Machine-learning estimates, not calculations

formula & symmetry & case & functional & remark & result \\
\hline
β-trisilicon tetranitride & - & $\mathrm{Ga_{Si}}$-$\mathrm{Ge_{Si}}$ associate & estimated HSE06 & - & binding energy (positive if they attract) (between neutral defects) -0.02 eV \\
theta-Al2O3 & C2/m & C on O's site next to La on Al's site & ML-estimated HSE06 & shallow levels aren't counted & transition level above valence band (+5/+4) 0.31 eV \\
monoclinic hafnium dioxide & - & $\mathrm{Li_{Hf}}$-$\mathrm{V_{Hf}}$ associate & estimated HSE06 & - & binding energy (positive if they attract) (Li_Hf(-3) + v_Hf(-2) → Li_Hf–v_Hf(-5)) 0.04 eV \\
low quartz (silicon dioxide) & - & $\mathrm{C_{O}}$-$\mathrm{Li_{i}}$ associate & estimated HSE06 & - & binding energy (positive if they attract) (C_O(-2) + Li_i(+1) → C_O–Li_i(-1)) 3.11 eV \\
bixbyite In2O3 & Ia-3 & Mg on In's site next to interstitial O & estimated HSE06 & shallow levels aren't counted & transition level above valence band (+2/+1) 0.23 eV \\
zinc(II) oxide (ZnO) & - & $\mathrm{Ag_{Zn}}$-$\mathrm{Se_{O}}$ associate & estimated HSE06 & shallow levels aren't counted & transition level above valence band (0/-1) 1.47 eV \\
germanium (Ge) & - & interstitial nickel diffusion, charge state +1 & ML-r²SCAN & - & migration barrier 0.16 eV \\
wurtzite AlN & P63mc & Mn on Al's site next to Ni on Al's site & ML-HSE06 & shallow levels aren't counted & transition level above valence band (+2/+1) 0.19 eV \\
4H-SiC & P63mc & Zn on Si's site next to interstitial F & ML-predicted HSE06 & - & binding energy (positive if they attract) (Zn_Si(-2) + F_i(+1) → Zn_Si–F_i(-1)) 1.77 eV \\
monoclinic zirconium oxide & P2$_{1}$/c, #14 & $\mathrm{Ga_{Zr}}$-$\mathrm{V_{Zr}}$ associate & ML-predicted HSE06 & shallow levels aren't counted & transition level above valence band (-1/-3) 2.08 eV \\
GeO2 & P3121 & Co migration by the interstitial mechanism, α-quartz, charge +3 & estimated HSE06 & - & migration barrier 0.52 eV \\
cubic boron nitride & - & $\mathrm{In_{B}}$-$\mathrm{P_{N}}$ associate & estimated HSE06 & - & binding energy (positive if they attract) (In_B(+1) + P_N(+2) → In_B–P_N(+3)) 0.97 eV \\
β-Ga2O3 & C2/m & Fe on Ga's site next to Ti on Ga's site & ML-estimated HSE06 & - & binding energy (positive if they attract) (Fe_Ga(-1) + Ti_Ga(0) → Fe_Ga–Ti_Ga(-1)) 0.04 eV \\
hafnium zirconate (HfZrO$_{4}$) & Pc, #7 & $\mathrm{P_{Zr}}$-$\mathrm{V_{Hf}}$ associate, an ordered alloy & surrogate HSE06 & - & binding energy (positive if they attract) (P_Zr(+1) + v_Hf(-4) → P_Zr–v_Hf(-3)) 1.68 eV \\
wurtzite GaN & P63mc & As on N's site next to Hf on Ga's site & ML-predicted HSE06 & - & binding energy (positive if they attract) (As_N(+1) + Hf_Ga(+1) → As_N–Hf_Ga(+2)) -0.53 eV \\
gallium(III) arsenide (GaAs) & - & $\mathrm{Ge_{Ga}}$-$\mathrm{S_{As}}$ associate & surrogate HSE06 & shallow levels aren't counted & transition level above valence band (+2/0) 0.93 eV \\
diamond cubic Si & Fd-3m & interstitial F next to interstitial Fe & ML-estimated HSE06 & shallow levels aren't counted & transition level above valence band (+1/0) 0.33 eV \\
antiferrodistortive strontium titanium oxide & - & $\mathrm{La_{Sr}}$-$\mathrm{Cl_{i}}$ associate & ML-estimated HSE06 & - & binding energy (positive if they attract) (La_Sr(+1) + Cl_i(-1) → La_Sr–Cl_i(0)) 0.05 eV \\
anatase titania & - & $\mathrm{Mo_{Ti}}$-$\mathrm{H_{i}}$ associate & ML-predicted HSE06 & shallow levels aren't counted & transition level below conduction band (+2/+1) 0.44 eV \\
cubic diamond (carbon) & - & $\mathrm{Ge_{C}}$-$\mathrm{Sb_{C}}$ associate & estimated HSE06 & shallow levels aren't counted & transition level above valence band (+2/+1) 0.11 eV \\